- LaIr5 contact to Ge (001): ML-DFT (r2SCAN) specific interface energy γi -0.75 J/m2
- TaMoN on SiGe(110): ML-DFT (r2SCAN) specific interface energy γi 0.61 J/m2
- α-FeSi2 contact to AlP (001): ML-DFT (r2SCAN) specific interface energy γi 1.71 J/m2
- RuGa contact to InAs (001): ML-DFT (r2SCAN) specific interface energy γi 0.79 J/m2
- Ru2Si contact to AlGaAs2 (001): ML-DFT (r2SCAN) specific interface energy γi 1.13 J/m2
- NiGa contact to CdSe (000-1): ML-DFT (r2SCAN) specific interface energy γi 0.87 J/m2
- Yb on InP(110): ML-DFT (r2SCAN) specific interface energy γi -2.93 J/m2
- CuAl on GaSb(110): ML-DFT (r2SCAN) specific interface energy γi 0.99 J/m2